Approximate values from a learned model for materials that may not exist (not first-principles results).

We ran ML-r2SCAN meta-GGA on the niobium–aluminum anti-site defect pair in AlNb3O6 (P-62m, hexagonal) (charge: 0) and found that its energy to exchange two nearby atoms is 2.8 eV.
We ran ML-r2SCAN meta-GGA on the chromium–ruthenium anti-site defect pair in Cr2Ru2O7 (Fd-3m, cubic) (charge: 0) and found that its energy to exchange two nearby atoms is 1.0 eV.
When the ruthenium–iron anti-site defect pair in FeRuSi2 (Pmma, orthorhombic) (charge: 0) is calculated with ML-r2SCAN meta-GGA, the energy to exchange two nearby atoms is 0.0 eV.
We ran ML-r2SCAN meta-GGA on the germanium–arsenic anti-site defect pair in HfTi2GeAs2 (P-1, triclinic) (charge: 0) and found that its energy to exchange two nearby atoms is 0.4 eV.
We ran ML-r2SCAN meta-GGA on the hafnium–titanium anti-site defect pair in HfTi3Se (Pnma, orthorhombic) (charge: 0) and found that its energy to exchange two nearby atoms is 0.6 eV.
We ran ML-r2SCAN meta-GGA on Zr and Zn on each other's sites in Zn2ZrO4 (P4122) (charge: 0) and found that its energy to exchange two nearby atoms is 0.5 eV.
When Mg and Mn on each other's sites in MgMnSe2 (Pmn21) (charge: 0) is calculated with ML-r2SCAN+rVV10, the energy to exchange two nearby atoms is 0.1 eV.
When the carbon–palladium anti-site defect pair in Pd2C (Pnnm, orthorhombic) (charge: 0) is calculated with ML-r2SCAN meta-GGA, the energy to exchange two nearby atoms is 6.1 eV.